Estimated by a model fitted to DFT

LaNi2(100)/HfSe3(001) interface / estimated r2SCAN+rVV10 (remark: this method failed a lab check: work of separation) / work of separation 1.7 J/m²
R-3m Sb(0001) on Fm-3m NiSi2(110) / estimated r2SCAN+rVV10 / work of separation 0.7 J/m²
ScGe2(010)/Mo3Ga(100) interface / estimated r2SCAN+rVV10 / work of separation 3.8 J/m²
Mg(0001)/ZrSiO4(100) interface / estimated r2SCAN+rVV10 (remark: this method failed a lab check: a work of adhesion's change between two substrates) / work of separation 0.9 J/m²
Cmcm CaAg(010) on P63/m LaBr3(10-10) / estimated r2SCAN+rVV10 (remark: this method failed a lab check: work of separation) / work of separation 0.6 J/m²
Li(100)/La2O2S(0001) interface / estimated r2SCAN+rVV10 (remark: this method failed a lab check: work of separation) / work of separation 0.9 J/m²
WC(10-10)/Ca2Ta2O7(100) interface / estimated r2SCAN+rVV10 (remark: this method failed a lab check: work of separation) / work of separation 1.1 J/m²
Fm-3m LaH2(111) on R-3m Pt2Te3(0001) / estimated r2SCAN+rVV10 / work of separation 1.8 J/m²
SnSe(010) [Cmcm]/Na2HgO2(001) interface / estimated r2SCAN+rVV10 / work of separation 0.3 J/m²
CrO2(100)/AgCl(100) interface / estimated r2SCAN+rVV10 (remark: this method failed a lab check: work of separation) / work of separation 0.8 J/m²
YNi2(110)/LaSeF(0001) interface / estimated r2SCAN+rVV10 (remark: this method failed a lab check: work of separation) / work of separation 1.9 J/m²
Ta2Se(001)/PrN(100) interface / estimated r2SCAN+rVV10 (remark: this method failed a lab check: work of separation) / work of separation 0.6 J/m²
ZrW2(110)/Rb2S(110) interface / estimated r2SCAN+rVV10 (remark: this method failed a lab check: work of separation) / work of separation 1.3 J/m²
LaCd(100)/Cu(111) interface / estimated r2SCAN+rVV10 / work of separation 2.6 J/m²
CoSi2(111)/BaMg2Bi2(0001) interface / estimated r2SCAN+rVV10 (remark: this method failed a lab check: work of separation) / work of separation 1.2 J/m²
CuPd(110)/CaWO4(001) interface / estimated r2SCAN+rVV10 (remark: this method failed a lab check: a work of adhesion's change between two substrates) / work of separation 0.7 J/m²